{"formula": "a-As₆₆Se₃₄", "xc": "ML-r²SCAN with HSE06's shift", "remark": "a learned potential made the glass; this method failed a lab check", "estimated Tauc optical gap [eV]": 1.18}
{"formula": "amorphous 69ZrO₂·21GeO₂·10CaO", "xc": "ML-r²SCAN with HSE06's shift", "remark": "a learned potential made the glass; this method failed a lab check", "estimated Tauc optical gap [eV]": 5.20}
{"formula": "amorphous Si43Zr33Te24 oxide", "xc": "ML-r²SCAN with HSE06's shift", "remark": "a learned potential made the glass; this method failed a lab check", "estimated Tauc optical gap [eV]": 4.44}
{"formula": "amorphous 57.1SiO₂·22.9Y₂O₃·14.3Al₂O₃·5.7B₂O₃", "xc": "ML-r²SCAN with HSE06's shift", "remark": "a learned potential made the glass; this method failed a lab check", "estimated Tauc optical gap [eV]": 6.39}
{"formula": "amorphous Co50Sc32Zn18 oxide", "xc": "ML-r²SCAN with HSE06's shift", "remark": "a learned potential made the glass; this method failed a lab check", "estimated Tauc optical gap [eV]": 3.95}
{"formula": "a-Ga₂₁Se₆₁S₁₈", "xc": "ML-r²SCAN with HSE06's shift", "remark": "a learned potential made the glass; this method failed a lab check", "estimated Tauc optical gap [eV]": 1.38}
{"formula": "a-Hf₀.₅Si₀.₃₆Al₀.₁₄O₁.₆₅₄N₀.₁₈₄", "xc": "ML-r²SCAN with HSE06's shift", "remark": "a learned potential made the glass; this method failed a lab check", "estimated Tauc optical gap [eV]": 4.93}
{"formula": "amorphous 81HfO₂·12SiO₂·7MgO", "xc": "ML-r²SCAN with HSE06's shift", "remark": "a learned potential made the glass; this method failed a lab check", "estimated Tauc optical gap [eV]": 5.62}